Estimates, from a fitted model

Table. ML-estimated band gap [eV].
CuSb(PSe₃)₂ is 1.4
BaIr₀.₉₂Pb₀.₀₈O₃ is 0.26
Sr2YVO6 is 2.8
RbY0.4In0.6Te2O6 is 3.8
La4S3N4 is 1.8
As₁.₈₅Nb₀.₁₅O₃ is 2.9
Rb2TiZn2S4 is 2.4
HgAl₂SiS₆ is 3.2
Ba₄Ti₄Bi₂Te₃O₁₂ is 1.1
Zn₂ScVO₆ is 2.9
AuGe₂Na₂S₆ is 2.4
GdRbCdSe₃ is 2.7
MgGa2Te0.49Se3.51 is 2.7
La2AgSbS5 is 1.8
Ca₁.₉₅Mn₀.₀₅CuO₂Cl₂ is 2.1
Mn₀.₄Co₀.₆In₂O₄ is 2.3